Estimates for ideal, clean interfaces

estimated r2SCAN+rVV10 gives rhombohedral Bi₂Se₃(0001) with a hexagonal Hf₅Ge₃(0001) overlayer (remark: this method failed a lab check: work of separation) a work of separation of 2.58 J/m^2. estimated r2SCAN+rVV10 gives orthorhombic SrCaSn(100) with a hexagonal Ti₂AlC(0001) overlayer (remark: this method failed a lab check: work of separation) a work of separation of 1.4 J/m^2. estimated r2SCAN+rVV10 predicts that C49 ZrSi₂(021) with an α-Ga(111) overlayer has a work of separation of 1.74 J/m^2. estimated r2SCAN+rVV10 predicts that trigonal CaCd₂Sb₂(0001) with an orthorhombic InS(100) overlayer has a work of separation of 0.44 J/m^2. estimated r2SCAN+rVV10 predicts that β-Li₃Sb(100) with an orthorhombic NiGe(001) overlayer (remark: this method failed a lab check: work of separation) has a work of separation of 1.35 J/m^2. estimated r2SCAN+rVV10 gives 413 MAX phase AlTi₄N₃(0001) with an antifluorite Rh₂P(111) overlayer a work of separation of 4.53 J/m^2. estimated r2SCAN+rVV10 predicts that rhombohedral Zr₃O(0001) with a cubic LaPt₂(111) overlayer has a work of separation of 3.37 J/m^2. estimated r2SCAN+rVV10 gives rhombohedral Y₆WO₁₂(011̄2) with a tetragonal RbAlF₄(100) overlayer a work of separation of 1.25 J/m^2. estimated r2SCAN+rVV10 predicts that orthorhombic Cr₃C₂(100) with a C15 PrPt₂(100) overlayer has a work of separation of 3.89 J/m^2. estimated r2SCAN+rVV10 gives loellingite FeAs₂(101) with a B1 TbTe(100) overlayer (remark: this method failed a lab check: work of separation) a work of separation of 1.63 J/m^2. estimated r2SCAN+rVV10 predicts that orthorhombic ZnSb(100) with a tetragonal W₂B(001) overlayer (remark: this method failed a lab check: work of separation) has a work of separation of 3.11 J/m^2. estimated r2SCAN+rVV10 gives kesterite-type Cu₂ZnSnS₄(100) with a tetragonal Cu₂HgGeS₄(001) overlayer a work of separation of 0.57 J/m^2. estimated r2SCAN+rVV10 gives cubic ScPdSb(100) with a hexagonal NbN(101̄0) overlayer (remark: this method failed a lab check: work of separation) a work of separation of 1.52 J/m^2. estimated r2SCAN+rVV10 predicts that orthorhombic PdF₄(010) with a face-centered cubic Pt(100) overlayer (remark: this method failed a lab check: work of separation) has a work of separation of 1.97 J/m^2. estimated r2SCAN+rVV10 predicts that hexagonal WN(101̄2) with a trigonal Co₂AlSi₂(0001) overlayer has a work of separation of 3.78 J/m^2. estimated r2SCAN+rVV10 gives cubic Li₂S(110) with a cubic C(110) overlayer a work of separation of 0.86 J/m^2. estimated r2SCAN+rVV10 predicts that cubic ThO₂(110) with a cubic LaPt₂(110) overlayer (remark: this method failed a lab check: work of separation) has a work of separation of 1.54 J/m^2. estimated r2SCAN+rVV10 predicts that cubic LuMg(110) with a cubic YbHg(110) overlayer has a work of separation of 2.29 J/m^2. estimated r2SCAN+rVV10 gives P6/mmm HfB2(0001) on Fm-3m NaF(100) (remark: this method failed a lab check: work of separation) a work of separation of 0.66 J/m^2. estimated r2SCAN+rVV10 gives Pm-3m TiIr3(110) on R-3 BiI3(01-12) (remark: this method failed a lab check: work of separation) a work of separation of 2.04 J/m^2. estimated r2SCAN+rVV10 predicts that monoclinic LaTaO₄(100) with a trigonal Si₃N₄(101̄0) overlayer has a work of separation of 2.2 J/m^2. estimated r2SCAN+rVV10 gives WC-type ZrTe(101̄1) with a cubic Pd₃Sn(111) overlayer a work of separation of 2.62 J/m^2. estimated r2SCAN+rVV10 gives half-Heusler YPtSb(100) with a cubic Fe(100) overlayer (remark: this method failed a lab check: work of separation) a work of separation of 2.13 J/m^2. estimated r2SCAN+rVV10 predicts that CsCl-type HoRh(110) with a hexagonal MoP(0001) overlayer has a work of separation of 3.82 J/m^2.